Bi23WSbAs7Se24 [Cm] was studied in ML-r²SCAN+rVV10, where its atomization energy per atom equals 3.0 eV per atom.